| formula | space group | case | method | remark | result |
|---|---|---|---|---|---|
| Pb5Ho4Y12S32 | P4_332 | - | ML-HSEsol | 4f levels left out | predicted Eg 1.10 eV |
| Ir2Ca2Cl(0001) | P6_3/mmc | - | an ML model of the study of adsorption in HSE06 (starting from r2SCAN's structures) | - | ΔE_ads(OH) at the HSE06 level -0.79 eV |
| Tc3Ti4Zn | P4/mmm | neutral Tc vacancy, Tc-rich | ML-r2SCAN meta-GGA | - | ΔEf 2.40 eV |
| InTi4N4 | I4/m | - | ML-r2SCAN, from the Fermi surface | - | mean plasma energy ħω_p 3.52 eV |
| P6/mmm YSi2(10-10) on Fm-3m KH(100) | - | - | ML-r2SCAN+rVV10 | this method failed a lab check | work of interfacial separation 0.47 J/m2 |
| Sr2TaN3 | C2/c | - | ML-r2SCAN meta-GGA | - | effective mass of electrons 1.02 m_e |
| Al2HgBr8 | C2/m | - | ML-r2SCAN+U+rVV10 | - | enthalpy of formation -1.02 eV per atom |
| FeSb2Se4(001) | Pnma | from the bulk band edges | ML-HSE06 hybrid DFT | - | ionization potential (IP) 5.50 eV |
| Hg3Tl2Na16Sb2As6 | Cm | - | ML-r2SCAN+rVV10 | - | effective mass of holes 0.75 m_e |
| amorphous B61N20H12Si7 at 2.294 g/cm³ | - | - | ML-r2SCAN+rVV10 | a learned potential made the glass | Young's modulus (Y) 236 GPa |
| InCu2Ho5 | I4/mcm | - | ML-r2SCAN meta-GGA | - | enthalpy of formation -0.31 eV per atom |
| P21/c XeF3(010) on P-6m2 GaSe(0001) | - | - | ML-r2SCAN+rVV10 with HSE06 band edges | - | hole barrier from the film into the substrate -3.64 eV |
| Ru2TbP2 | P4/nmm | - | ML-r2SCAN meta-GGA | - | ωp 3.93 eV |
| ordered Ba3Sn3.5Si1.5P6 | C2 | - | ML-HSE06 hybrid DFT | - | predicted Eg 1.25 eV |
| a-Zr0.8Er0.2O1.9 on a GaN substrate | - | - | ML-r2SCAN with hybrid band edges | a learned potential made the glass; this method failed a lab check; 4f levels left out | electron barrier from the semiconductor into the insulator 1.37 eV |
| ZnMg2O3 | P-3m1 | Li incorporated on the Zn sublattice | ML-r2SCAN with HSE06 band edges | further charges may be stable | ε(0/-) − Ev 0.80 eV |
| amorphous zirconium-molybdenum-silicon-boron (69 at.% Zr, 5 at.% Mo, 12 at.% Si and 14 at.% B) | - | - | ML-r2SCAN meta-GGA | a learned potential made the glass | formation energy -0.26 eV per atom |
| Pm-3m TaIr3(111) on P42/mnm CoGa3(100) | - | - | ML-r2SCAN+rVV10 | this method failed a lab check | work of interfacial separation 3.94 J/m2 |
| melt-quenched amorphous zinc-tellurium-selenium (32 at.% Zn, 35 at.% Te and 33 at.% Se) | - | - | ML-r2SCAN with HSE06's shift | a learned potential made the glass; this method failed a lab check | predicted optical gap E_opt from Tauc extrapolation 1.09 eV |
| CuPd2Y2 | P4/mbm | - | ML-r2SCAN meta-GGA | - | enthalpy of formation -0.69 eV per atom |
| amorphous Al77Y18Nb5 oxynitride with 45% N | - | - | ML-r2SCAN+rVV10 | a learned potential made the glass | Young's modulus (Y) 163 GPa |
| melt-quenched amorphous Ge40.7O15.4N43.9 | - | - | ML-r2SCAN+rVV10 | a learned potential made the glass | volumetric mass density 4.71 g/cm³ |
| Ni2Co | Fddd | - | ML-r2SCAN meta-GGA | - | ωp 6.28 eV |
| BeMgK2P2(110) | Ibam | - | ML-r2SCAN+rVV10 | - | ionization potential (IP) 2.39 eV |
| Ti2CaHgGd2O9 | P2_1/c | - | ML-HSE06 hybrid DFT | - | ε_inf 4.99 |
| AlGaAs (81.25% Al)/GaAsP (37.5% P) interface on a (001) GaAs substrate | - | - | ML-HSE06 + SOC | this method failed a lab check | electron barrier from the first layer into the second layer 0.02 eV |
| Pt2Ir3Co5Y30 | Pmc2_1 | neutral Co vacancy, Co-rich | ML-r2SCAN meta-GGA | - | ΔEf 0.66 eV |
| NbSrF7(10-1) | P2_1/m | from the bulk band edges | ML-HSE06 hybrid DFT | - | ionization potential (IP) 11.09 eV |
| SrFe | Pnma | neutral Fe vacancy, Fe-rich | ML-r2SCAN meta-GGA | - | ΔEf 0.54 eV |
| FeSeO3 | P3m1 | - | ML-HSE06 hybrid DFT | - | ε_inf 3.68 |
| Ag3Cd2Al | R-3m | - | ML-r2SCAN+rVV10 | - | shear modulus μ 37.2 GPa |
| melt-quenched amorphous Te22.1La7.6Ge4.8O65.4 | - | - | ML-r2SCAN+rVV10 | a learned potential made the glass | volumetric mass density 5.48 g/cm³ |